Surrogate-model predictions

Tm (10-11) on a CaAgAs (10-10) substrate | ML-predicted r2SCAN+rVV10 (remark: this method failed a lab check: work of separation) | work per unit area to separate the interface into two free surfaces: 2.52 J m⁻²
hexagonal NbN (10-10) on a ScB2 (11-20) substrate | ML-predicted r2SCAN+rVV10 | work per unit area to separate the interface into two free surfaces: 2.81 J m⁻²
Ta (100) on a LaPt2 (111) substrate | ML-predicted r2SCAN+rVV10 | work per unit area to separate the interface into two free surfaces: 3.33 J m⁻²
Ta5B6 (010) on a Ca2V2O7 (101) substrate | ML-predicted r2SCAN+rVV10 (remark: this method failed a lab check: work of separation) | work per unit area to separate the interface into two free surfaces: 1.1 J m⁻²